A fitted model's guesses.

a-Si–Sb–Te–Se (24 at.% Si, 10 at.% Sb, 6 at.% Te and 60 at.% Se)
functional: ML-r²SCAN+D3
remark: a learned potential made the glass
formation energy: -0.31 eV/atom

ZrS(001) on an AgYTe2(001) substrate
functional: ML-r²SCAN+rVV10 with HSE06 band edges
remark: this method failed a lab check
electron barrier: 0.32 eV

Im-3m Ta(100) on P-3m1 MgBr2(0001)
functional: ML-r²SCAN+rVV10
remark: this method failed a lab check
work of separation: 0.31 J/m²

a-SiSrOx (Si:Sr = 82:18)
functional: ML-r2SCAN
remark: a learned potential made the glass
predicted gap with tail states: 4.36 eV

MgAg2Si2(001) slab (space group C2/m, no. 12)
functional: ML-r²SCAN+rVV10
surface energy: 0.95 J/m2

NiVO4(110) slab (space group I4_1md, no. 109), from the bulk band edges
functional: ML-r²SCAN+U
ionization energy: 7.30 eV

a-Ta0.6Hf0.22Al0.18Ox
functional: ML-r²SCAN with HSE06's shift
remark: a learned potential made the glass; this method failed a lab check
predicted Tauc gap: 4.81 eV

SiTe2(01-11) on a PtP2(100) substrate
functional: ML-r²SCAN+rVV10 with HSE06 band edges
remark: this method failed a lab check
electron barrier: 0.87 eV